Machine-learning estimates, not calculations

Crystal	Symmetry	System	Theory	Remark	Result
wurtzite GaN	P63mc	Cu interstitial paired with a H atom at an interstitial site	estimated HSE06	shallow levels aren't counted	thermodynamic +2/0 level above the valence band 2.14 eV
4H-SiC	-	P interstitial carrying total charge +1	surrogate r2SCAN	-	migration barrier 1.53 eV
InGaZnO4	P2/m	Mn_Ga substitution next to a H_i interstitial, an ordered alloy	ML-estimated HSE06	shallow levels aren't counted	+2/+1 level, VBM-referenced 0.71 eV
β-Ga2O3	-	Hf on Ga's site next to Si on Ga's site	estimated HSE06	-	binding energy (positive if they attract) (between neutral defects) -0.28 eV
HfO2	P21/c	interstitial W atoms with charge 0, monoclinic	estimated HSE06	-	hopping barrier for long-range diffusion 3.08 eV
Hf0.5Zr0.5O2 in hafnia's polar orthorhombic form, with Hf and Zr in alternate (001) planes	-	complex of an interstitial O atom and La on the Zr sublattice at nearest-neighbour separation	ML-predicted HSE06	shallow levels aren't counted	position of the -1/-3 level above the VBM 2.37 eV
B4 ZnO	-	Sr substituting for Zn adjacent to the Y_Zn substitutional defect	ML-HSE06	-	binding energy at E_F = mid-gap -0.01 eV
sinoite (Si2N2O)	-	nearest-neighbour pair of Zn substituting for Si and a vacant N site	estimated HSE06	shallow levels aren't counted	thermodynamic charge transition level (0/-1) from the valence band 1.38 eV
Ge	Fd-3m	Fe substituting Ge and migrating via a Ge vacancy in the +1 charge state, diamond-cubic	surrogate r2SCAN	-	migration barrier 0.86 eV
alpha-Al2O3	R-3c	B_Al-Lu_Al pair	ML-estimated HSE06	-	energy lowering upon pairing, B_Al(+1) + Lu_Al(0) → B_Al–Lu_Al(+1) 0.6 eV
β-Si3N4	-	nearest-neighbour configuration of an empty N lattice site and the K-on-Si substitution	ML-HSE06	shallow levels aren't counted	0/-2 charge-state transition energy above the VBM 2.1 eV
silicon	-	Ag in place of one Si atom paired with Hf replacing a Si atom	estimated HSE06	shallow levels aren't counted	transition level for 0/-1 relative to the VBM 0.69 eV
bixbyite In2O3	-	complex of a Lu_In substitution and a missing In atom	surrogate HSE06	-	binding energy of the -3 complex 0.15 eV
diamond	-	nitrogen at a carbon site next to oxygen at a carbon site	ML-HSE06	-	neutral-state association energy 3.74 eV
hexagonal La2O3	-	V_La-K_i complex	surrogate HSE06	-	binding energy (positive if they attract) (v_La(-1) + K_i(+1) → v_La–K_i(0)) 1.54 eV
wurtzite AlN	-	N vacancy adjacent to the N vacancy	ML-estimated HSE06	-	neutral binding energy 1.03 eV